Estimated by a model fitted to DFT

ML-HSE06 predicts that a sulfur substitutional on carbon next to the vanadium interstitial in 4H-SiC (remark: shallow levels aren't counted) has a (2+/+) thermodynamic transition level below the conduction band edge of 1.57 eV.
estimated HSE06 predicts that a nearest-neighbor pair of an extra, interstitial Li atom and Cd at a Hf site in m-HfO2 (remark: shallow levels aren't counted) has a CBM-referenced depth of ε(0/-1) of 4.84 eV.